Predictions of a model fitted to DFT for real and hypothetical materials (not simulated directly)

When a film of cubic ErSb(100) on cubic CsF(110) is calculated with ML-r2SCAN+rVV10 (remark: this method failed a lab check), the work of separation per unit area is 0.68 J/m2.
When YCoRh4 in Pbam is calculated with ML-r2SCAN, the plasma energy is 3.63 eV.
We ran ML-r2SCAN on a solid solution of calcium in platinum at a temperature of 600 K and found that its ΔG_seg (bulk → GB) is -0.81 eV.
We ran ML-DD-RSH-CAM on antisite arsenic on the oxygen sublattice (As_O) in AcHgAsO in P4/nmm (remark: further charges may be stable) and found that its trap level Et − Ev (0/-) is 0.72 eV.
We ran ML-r2SCAN with HSE06 band edges on N on O's site in AgRhO2 in R-3m (remark: further charges may be stable) and found that its trap level Et − Ev (0/-) is 1.18 eV.
We ran ML-DD-RSH-CAM on magnesium substituting for lutetium (Mg_Lu) in TlLuTe2 in R-3m (remark: further charges may be stable) and found that its trap level Et − Ev (0/-) is 0.00 eV.
When monoclinic Pd7Se2(001)/tetragonal AlGaAs2(100) [zincblende (110)] is calculated with ML-r2SCAN+rVV10 with HSE06 band edges (remark: this method failed a lab check), the electron barrier height is 1.04 eV.
When amorphous Ga52Zn21Al17Zr10 oxide is calculated with ML-r2SCAN+rVV10 (remark: a learned potential made the glass), the per-atom formation energy is -2.32 eV atom⁻¹.